Values estimated by a neural network for materials that may not exist (not calculations).

According to ML-r²SCAN with HSE06 band edges, TiOs on ZnO(0001) (remark: this method failed a lab check) has an electron barrier of -0.76 eV.

At the ML-r²SCAN with HSE06 band edges level, TiRe on Si (001), with segregated Ga (remark: this method failed a lab check) shows an electron barrier of 0.36 eV.

At the ML-r²SCAN with HSE06 band edges level, NiAs on AlN (0001) (remark: this method failed a lab check) shows an electron barrier of 2.15 eV.

According to ML-r²SCAN with HSE06 band edges, MgPd on 4H-SiC (0001) (remark: this method failed a lab check) has an electron barrier of 1.48 eV.

At the ML-r²SCAN with HSE06 band edges level, LaRh₃ on Ge (111) (remark: this method failed a lab check) shows an electron barrier of 0.60 eV.

According to ML-r²SCAN with HSE06 band edges, Sc₅Sn₃ on Ga₂AsP (001) (remark: this method failed a lab check) has an electron barrier of 0.81 eV.

At the ML-r²SCAN with HSE06 band edges level, YIr2 on GaP(001) (remark: this method failed a lab check) shows an electron barrier of 0.95 eV.

At the ML-r²SCAN with HSE06 band edges level, YSe on c-BN(001) (remark: this method failed a lab check) shows an electron barrier of 3.30 eV.